| Formula | Space group | Method | Remark | Result |
|---|---|---|---|---|
| Al₁₆AuDy₂ | P3̄m1 | ML-r2SCAN | 4f levels left out | predicted E_gap 0.00 eV |
| C₉H₁₃NO₃S₂ | Pmn2₁ | ML-r²SCAN+rVV10 | - | effective mass of a hole (m*h) 7.7 m_e |
| Cu₅Rh₅Sr₆Zn₄ | R3m | ML-revTPSS | - | formation energy per atom -0.24 eV per atom |
| SrH20C19N4O5 | P21 | ML-r²SCAN+rVV10 | - | effective mass of a hole (m*h) 9.9 m_e |